Machine-learning estimates, not calculations

ML-estimated r2SCAN+rVV10 gives a Fm-3m Rh(100)/Fm-3m NaBr(100) stack (remark: this method failed a lab check: work of separation) an interfacial work of separation of 0.65 J m⁻².
ML-estimated r2SCAN+rVV10 gives Na(110) on top of AlF3(10−10) (remark: this method failed a lab check: a work of adhesion's change between two substrates) an interfacial work of separation of 0.84 J m⁻².
ML-estimated r2SCAN+rVV10 gives a C2/m Nb6C5(11-1)/C2/m Ni3Sn4(001) stack an interfacial work of separation of 2.77 J m⁻².
ML-estimated r2SCAN+rVV10 gives a Fm-3m Pd(111)/P63mc CdSe(0001)A stack (remark: this method failed a lab check: work of separation) an interfacial work of separation of 1.73 J m⁻².
ML-estimated r2SCAN+rVV10 gives a Fm-3m LaMg3(110)/Fm-3m Cu(110) stack an interfacial work of separation of 2.5 J m⁻².
ML-estimated r2SCAN+rVV10 gives a Pnnm Bi2O2S(021)/Fm-3m K2PdCl6(111) stack an interfacial work of separation of 0.33 J m⁻².
ML-estimated r2SCAN+rVV10 gives a Pm-3n Mo3Ge(100)/Fd-3m YNi2(100) stack an interfacial work of separation of 4.29 J m⁻².
ML-estimated r2SCAN+rVV10 gives P-3m1 NiTe2(0001) on Cmcm HfTe5(010) an interfacial work of separation of 0.28 J m⁻².
ML-estimated r2SCAN+rVV10 predicts that Co(0001) on top of PtSi(111) (remark: this method has passed no lab check, and failed one on pairs that react) has an interfacial work of separation of 3.29 J m⁻².
ML-estimated r2SCAN+rVV10 gives a P6/mmm YB2(10-11)/Cmcm ZrSi(010) stack an interfacial work of separation of 2.41 J m⁻².
ML-estimated r2SCAN+rVV10 gives Cmcm Fe3Al2Si4(001) on Pnma MoO3(100) (remark: this method failed a lab check: work of separation) an interfacial work of separation of 2.16 J m⁻².
ML-estimated r2SCAN+rVV10 predicts that Fd-3m Bi2Ru2O7(110) on Cmcm CaSO4(010) (remark: this method failed a lab check: work of separation) has an interfacial work of separation of 0.52 J m⁻².
ML-estimated r2SCAN+rVV10 predicts that an I4/mmm Sr2ZnN2(001)/I-42d CaGeN2(001) stack has an interfacial work of separation of 1.81 J m⁻².
ML-estimated r2SCAN+rVV10 gives a Fm-3m ThP(100)/P63/mmc Mg(0001) stack an interfacial work of separation of 1.11 J m⁻².
ML-estimated r2SCAN+rVV10 predicts that a Pm-3m TbHg(111)/P63/mmc Ta2AlC(0001) stack has an interfacial work of separation of 3.27 J m⁻².
ML-estimated r2SCAN+rVV10 predicts that P6/mmm TaB2(10-11) on Fm-3m Xe(111) (remark: this method failed a lab check: work of separation) has an interfacial work of separation of 0.26 J m⁻².
ML-estimated r2SCAN+rVV10 predicts that Pm-3m YMg(100) on Pm-3m PaIr3(100) has an interfacial work of separation of 4.3 J m⁻².
ML-estimated r2SCAN+rVV10 gives TiAl(101) on Si3N4(0001) (α-silicon nitride structure) (remark: this method failed its lab check) an interfacial work of separation of 2.88 J m⁻².
ML-estimated r2SCAN+rVV10 predicts that an I4/mmm TiGa3(101)/Fd-3m Si(100) stack (remark: this method failed a lab check: work of separation) has an interfacial work of separation of 2.5 J m⁻².
ML-estimated r2SCAN+rVV10 predicts that Fm-3m Co2MnGa(110) on Pm-3m HoHg(100) has an interfacial work of separation of 3.15 J m⁻².
ML-estimated r2SCAN+rVV10 gives a P-3m1 SiTe2(0001)/P42/mbc SeO2(100) stack (remark: this method failed a lab check: work of separation) an interfacial work of separation of 0.19 J m⁻².
ML-estimated r2SCAN+rVV10 gives an Im-3m Ta(110)/R-3m CuFeO2(01-12) stack (remark: this method failed a lab check: work of separation) an interfacial work of separation of 3.01 J m⁻².
ML-estimated r2SCAN+rVV10 gives a P6/mmm MgB2(0001)/Fd-3m TiW(111) [bcc (111)] stack an interfacial work of separation of 6 J m⁻².
ML-estimated r2SCAN+rVV10 gives AgMg(110) on top of corundum-type In2O3(11−20) (remark: this method failed a lab check: a work of adhesion's change between two substrates) an interfacial work of separation of 1.75 J m⁻².
ML-estimated r2SCAN+rVV10 gives a Pnma PtSi(100)/P-6m2 WN(10-12) stack an interfacial work of separation of 4.45 J m⁻².
ML-estimated r2SCAN+rVV10 gives Sc(0001) on top of Zr-terminated ZrB2(0001) (remark: this method has passed no lab check, and failed one on pairs that react) an interfacial work of separation of 3.41 J m⁻².
ML-estimated r2SCAN+rVV10 gives a Fm-3m ZrN(100)/I4/mcm Fe2B(001) stack an interfacial work of separation of 2.67 J m⁻².
ML-estimated r2SCAN+rVV10 predicts that a P21/m HfS3(001)/Pnma CaZrO3(001) stack has an interfacial work of separation of 0.39 J m⁻².
ML-estimated r2SCAN+rVV10 predicts that a Pnma NiSi(111)/P63/mmc Be(0001) stack has an interfacial work of separation of 3.16 J m⁻².
ML-estimated r2SCAN+rVV10 predicts that a Pm-3m ScRh3(111)/P63mc MoN(11-20) stack has an interfacial work of separation of 4.38 J m⁻².
ML-estimated r2SCAN+rVV10 gives P63/mmc V2AlC(0001) on R-3m TlSbTe2(0001) (remark: this method failed a lab check: work of separation) an interfacial work of separation of 0.94 J m⁻².
ML-estimated r2SCAN+rVV10 predicts that a P63mc Ru7B3(0001)/P-3m1 NiTe2(0001) stack has an interfacial work of separation of 2.93 J m⁻².